Machine-learning estimates, not calculations

C2/m Pt3Si(110) on P63/mmc Cd(10-10)
functional: estimated r²SCAN+rVV10
work of separation: 2.5 J/m²

rhombohedral PdCoO$_2$(01-12)/orthorhombic Zn$_2$SnO$_4$(100) [spinel (110)] interface
functional: estimated r²SCAN+rVV10
remark: this method failed a lab check: work of separation
work of separation: 1.4 J/m²

tetragonal CoPt(101)/orthorhombic BaZnOS(011) interface
functional: estimated r²SCAN+rVV10
remark: this method failed a lab check: work of separation
work of separation: 1.3 J/m²

Fm-3m LuS(100) on Pm-3m ScAl3(110)
functional: estimated r²SCAN+rVV10
work of separation: 1.3 J/m²

trigonal TiTe$_2$(0001)/rhombohedral RbTmO$_2$(10-14) interface
functional: estimated r²SCAN+rVV10
remark: this method failed a lab check: work of separation
work of separation: 0.4 J/m²

Fm-3m LaH2(111) on P4/nmm NdOBr(001)
functional: estimated r²SCAN+rVV10
remark: this method failed a lab check: work of separation
work of separation: 0.5 J/m²

TiN(001) on TiAl-terminated Ti$_3$AlN(001)
functional: estimated r²SCAN+rVV10
remark: this method has passed no lab check, and failed one on pairs that react
work of separation: 2.1 J/m²

NiAl(110) on MoO$_2$(−101)
functional: estimated r²SCAN+rVV10
remark: this method has passed no lab check, and failed one on pairs that react
work of separation: 1.8 J/m²

hexagonal Zr(0001)/hexagonal LaGa$_2$(0001) interface
functional: estimated r²SCAN+rVV10
work of separation: 3.3 J/m²

cubic CuCl(110)/orthorhombic CsS(101) interface
functional: estimated r²SCAN+rVV10
work of separation: 0.3 J/m²

tetragonal Cu$_2$WS$_4$(001)/zinc-blende AlSb(100) interface
functional: estimated r²SCAN+rVV10
work of separation: 0.4 J/m²

P6/mmm YSi2(10-11) on Cmc21 WP2(111)
functional: estimated r²SCAN+rVV10
work of separation: 2.1 J/m²

rhombohedral InSe(0001)/wurtzite CuI(10-10) interface
functional: estimated r²SCAN+rVV10
work of separation: 0.3 J/m²

hexagonal ZnO(10-10)/orthorhombic Li$_2$PdO$_2$(001) interface
functional: estimated r²SCAN+rVV10
work of separation: 0.9 J/m²

Ba(110) on Zr-terminated SrZrO$_3$(101)
functional: estimated r²SCAN+rVV10
remark: this method failed a lab check: a work of adhesion's change between two substrates
work of separation: 1.3 J/m²

monoclinic AlNbO$_4$(110)/tetragonal Ba$_3$SiO$_5$(112) interface
functional: estimated r²SCAN+rVV10
work of separation: 1.1 J/m²

Tl(0001) on Ca-terminated CaTiO$_3$(010)
functional: estimated r²SCAN+rVV10
remark: this method failed a lab check: a work of adhesion's change between two substrates
work of separation: 0.5 J/m²

L12 HfIr$_3$(111)/orthorhombic Cu$_2$GeTe$_3$(121) interface
functional: estimated r²SCAN+rVV10
work of separation: 2.8 J/m²

cubic CdTe(100)/orthorhombic SrSi$_6$N$_8$(100) interface
functional: estimated r²SCAN+rVV10
work of separation: 0.8 J/m²

cubic TiRu(100)/trigonal La$_2$O$_2$S(0001) interface
functional: estimated r²SCAN+rVV10
remark: this method failed a lab check: work of separation
work of separation: 1.9 J/m²

R3c BiFeO3(11-20) on Pnma SrHfO3(001)
functional: estimated r²SCAN+rVV10
work of separation: 2.7 J/m²

tetragonal Pt$_3$Ge(101)/trigonal Tm$_2$O$_2$S(0001) interface
functional: estimated r²SCAN+rVV10
remark: this method failed a lab check: work of separation
work of separation: 1.3 J/m²

cubic CaSe(100)/cubic LuNiSb(110) interface
functional: estimated r²SCAN+rVV10
work of separation: 0.8 J/m²

Pt(111) on Al-ended V2AlC(0001) (211 MAX structure)
functional: estimated r²SCAN+rVV10
remark: this method has passed no lab check, and failed one on pairs that react
work of separation: 5.1 J/m²